Estimates for ideal, clean interfaces

Compound  Method  Remark  Ideal work of separation [J/m²]
Pm-3m LaMg(110) grown on P63/mmc Ta2GaC(0001)  ML-estimated r2SCAN+rVV10  -  3.07
Pm-3n Mo3Ga(110) grown on Fm-3m BaO(100)  ML-estimated r2SCAN+rVV10  this method failed a lab check: work of separation  1.75
R-3m RbErS2(10-14) grown on P4mm BaTiO3(210)  ML-estimated r2SCAN+rVV10  -  1.43
I4/mmm Rb2HgO2(110) on P3121 Te(10-10)  ML-estimated r2SCAN+rVV10  -  0.28
Fm-3m ScSb(100) grown on Pa-3 PtP2(100)  ML-estimated r2SCAN+rVV10  this method failed a lab check: work of separation  1.6
Pnma SnSe(100) on P21 Te2O5(10-1)  ML-estimated r2SCAN+rVV10  -  0.7
CuZn(110) bonded to Ta-terminated tungsten carbide-structured TaN(10−12)  ML-estimated r2SCAN+rVV10  this method has passed no lab check, and failed one on pairs that react  3.35
R-3m Pt2Te3(0001) grown on Fddd RuAl2(001)  ML-estimated r2SCAN+rVV10  this method failed a lab check: work of separation  1.11
Pm-3m TiRe(100) grown on Pnma Sr2Si(001)  ML-estimated r2SCAN+rVV10  this method failed a lab check: work of separation  2.67
P63/mmc PtSn(10-11) grown on P63/mmc Re(10-10)  ML-estimated r2SCAN+rVV10  -  3.4
Fd-3m HfW2(110) grown on P63/mmc Ti2GaN(0001)  ML-estimated r2SCAN+rVV10  -  4.58
Pm-3m BaZrO3(110) grown on P4mm PbTiO3(100)  ML-estimated r2SCAN+rVV10  -  2.02